monoclinic C8H5LiO3 in P2_1/c by ML-r2SCAN+rVV10 → cohesive energy 5.41 eV/atom
monoclinic VMnAs2 in P2_1/m by ML-DFT-r2SCAN → cohesive energy 3.89 eV/atom
orthorhombic Mg2Ir2Sn in Immm by ML-DFT-r2SCAN → cohesive energy 4.55 eV/atom
tetragonal Na2Au2Zn in I4/mmm by ML-DFT-r2SCAN → cohesive energy 2.34 eV/atom
Bi8PdSi7O28 in P1 by ML-DFT-r2SCAN → cohesive energy 5.10 eV/atom
monoclinic UReCN3 in P2_1 by ML-DFT-r2SCAN → cohesive energy 6.56 eV/atom
rhombohedral Na15Ge14C7Cl3O12 in R3 by ML-r2SCAN+rVV10 → cohesive energy 4.43 eV/atom
monoclinic Rh2SnP in P2_1/m by ML-DFT-r2SCAN → cohesive energy 5.03 eV/atom
monoclinic KPdSb in P2_1/c by ML-DFT-r2SCAN → cohesive energy 3.05 eV/atom
AlAu4P2F in C2/m by ML-r2SCAN+rVV10 → cohesive energy 3.97 eV/atom
monoclinic BaGeTe2 in C2/c by ML-r2SCAN+rVV10 → cohesive energy 3.82 eV/atom
PbTlBaCl2 in P21/m by ML-r2SCAN+rVV10 → cohesive energy 3.63 eV/atom